We used a machine-learned model to estimate what the named method would give for every value below; these are not calculations or measurements. Some random noise has been added.

The relaxed work of separation (cost per unit area of detaching the film, with the impurity on the more favourable face) for the Bi(0001)/NiSi(210) (MnP structure) junction incorporating H at a dose of 2.1e14 cm^-2 (remark: this method has passed no lab check, and failed one on pairs that react), according to surrogate r2SCAN+rVV10, is about 0.99 J m-2.
Density functional theory with surrogate r2SCAN+rVV10 puts the relaxed work of separation for the Ni(111)/IrO2(110) (rutile structure) interface with 13.8 atoms/nm² of Cr (remark: this method has passed no lab check, and failed one on pairs that react) at 5.0 J m-2.
In surrogate r2SCAN+rVV10, the relaxed separation work (lower of the values for leaving the impurity on the film or on the substrate) associated with Cd(0001) in contact with Al-terminated Ti2AlN(0001) (211 MAX structure) across an interface containing 0.57 ML of S (remark: this method has passed no lab check, and failed one on pairs that react) is 0.4 J m-2.
We consider an interface holding F at 1/2 monolayer coverage between Co(0001) and ZrO2(001) (baddeleyite structure) (remark: not checked against measurements), for which the surrogate DFT (r2SCAN) relaxed interfacial work of separation is 1.29 J m-2.
With exchange and correlation described by surrogate r2SCAN+rVV10, the relaxed separation work for the Ce(001)/TaSi2(10-11) (C40 structure) boundary decorated with 4.5 atoms/nm² of H (remark: this method has passed no lab check, and failed one on pairs that react) is 2.9 J m-2.
